formula  symmetry  system  method  remark  result
SrNi4Sb12  #204  -  ML-r2SCAN  -  enthalpy of formation -0.22 eV atom⁻¹
bilayer ScITe4  -  -  ML-r²SCAN+rVV10  this method failed a lab check  separation energy per unit area 0.282 J/m2
RbSb(SO4)F2  #33  -  ML-r2SCAN  without LO-TO splitting  highest Γ-point phonon frequency 1194 cm-1
Fe2CoPd5  Pbam  (201) surface  ML-r2SCAN  -  work function 4.78 eV
amorphous HfO2/Pt3Sr interface  -  -  ML-r2SCAN  a learned potential made the glass; this method failed a lab check  WF_eff 3.91 eV
Ru  P63/mmc  dilute Cr solute  ML-r2SCAN  -  ΔH_sol (elemental solute reference) 0.19 eV
BaCoNpO5  P21  -  ML-HSE06  -  estimated E_gap 2.72 eV
La2Bi2O7  #227  -  ML-r²SCAN+U  -  modulus of rigidity (G) 54 GPa